Surrogate-model predictions

ZrSi(010) [Cmcm] on a K<sub>2</sub>SO<sub>4</sub>(001) [Pnma] substrate was studied in ML-r²SCAN+rVV10 (remark: this method failed a lab check: work of separation), where its ideal work of separation equals 0.37 J/m2.
CuPd(110) deposited on TiO<sub>2</sub>(101) (anatase type) was studied in ML-r²SCAN+rVV10 (remark: this method failed a lab check: a work of adhesion's change between two substrates), where its ideal work of separation equals 0.95 J/m2.